Crystal	Space group	Method	Remark	Result
triclinic Ru2Rh5O12	P-1, no. 2	ML-r2SCAN meta-GGA	probably metallic, and in good metals electrons carry most of the heat	minimum lattice thermal conductivity 1.66 W/(m K)
tetragonal SnAl4Sb2Se	I-42m, no. 121	ML-r2SCAN+rVV10 and r2SCAN	-	hole polaron mass 0.37 m_e